All values below are estimates from a machine-learned model of what the named method would give, not calculations or measurements. Some random noise has been added.

System: the Nb3In (relaxed from COD 1538629)/silicon(111) heterointerface hosting an extra Pd atom between lattice sites (remark: an idealized interface); functional: ML-r²SCAN; segregation energy (negative when the best interface site is more stable than a site inside the semiconductor): -1.8 eV.
In the ML-r²SCAN description of the cobalt disilicide/silicon(111) heterointerface hosting C substituting for Si (remark: an idealized interface), the dopant segregation energy (positive if the dopant prefers the semiconductor interior to every interface site) is about 0.9 eV.
The energy of segregation (dopant at the optimal interface site minus dopant in the semiconductor) that ML-r²SCAN assigns to a single P atom replacing Ge at an interface site in the tantalum carbide/germanium(110) stack (remark: an idealized interface) is -1.7 eV.
This section concerns substitutional Zn in the interfacial region of hafnium monosilicide (FeB type)/germanium(110) (remark: an idealized interface), whose segregation energy (minimum dopant energy over interface sites minus its energy within the semiconductor) in ML-r²SCAN is -0.80 eV.
For the antimony (arsenic type)/germanium(110) interface with one Ti atom in an interstitial position (remark: an idealized interface), the bulk-to-interface segregation energy at the ML-r²SCAN level of theory is about -1.2 eV.
Applied to Sn substituting for Si placed at the amorphous scandium tantalate-on-silicon(001) interface (remark: an idealized interface; a learned potential made the glass), ML-r²SCAN gives the segregation energy (dopant energy at the best interface site minus that inside the semiconductor) as -0.4 eV.
At the ML-r²SCAN level, the segregation energy for Mn at an interstitial site where tungsten digermanide meets silicon(001) (remark: an idealized interface) is -1.7 eV.
Result for an interface between yttrium antimonide (rock salt) and SiGe(110) containing As at a site normally held by Si (remark: an idealized interface), ML-r²SCAN level, interface segregation energy: -2.1 eV.
Q: What is the ML-r²SCAN dopant segregation energy (best interface site relative to the semiconductor interior, negative if the interface is preferred) for the vanadium interstitial at the Pd5B2/silicon(001) interface (remark: an idealized interface)? A: -1.7 eV.
